README: all listed values are machine-learned estimates of what the stated method would give and should not be cited as calculations or measurements. Some random noise has been added.

For a single Se atom replacing Si in the interfacial region of Y3Ge5 (AlB2 type with ordered vacancies)/Si(111) (remark: an idealized interface), the segregation energy expected from estimated r2SCAN is -1.5 eV.
[estimated r2SCAN] The best-site segregation energy (interface minus semiconductor interior) for Li at an interstitial site sitting between the Li (bcc) film and the SiGe(001) surface (remark: an idealized interface) is about -0.1 eV.
For an extra Hf atom between lattice sites at an interface site in the Pb (fcc)/Si(111) stack (remark: an idealized interface), we find the estimated r2SCAN energy of segregation (dopant at the optimal interface site minus dopant in the semiconductor) to be -1.8 eV.
Note that the estimated r2SCAN dopant segregation energy (positive if the dopant prefers the semiconductor interior to every interface site) for N occupying one Si site in the interfacial region of W/Si(001) (remark: an idealized interface) is -1.7 eV.
For a substitutional S atom at the Ge(001) face beneath a layer of YSb (remark: an idealized interface), the bulk-to-interface transfer energy (dopant energy at the best interface site minus that in the semiconductor) expected from estimated r2SCAN is -2.63 eV.
Question: For the Li_i defect at the buried interface of Cr3Si-covered Si(110) (remark: an idealized interface), what is the best-site segregation energy (interface minus semiconductor interior) in estimated r2SCAN? Answer: about -0.8 eV.
For substitutional B on the Si site at the ZrIr3/SiGe(001) interface (remark: an idealized interface), we find the estimated r2SCAN segregation energy (energy change on moving the dopant from inside the semiconductor to its most stable interface site) to be -1.1 eV.
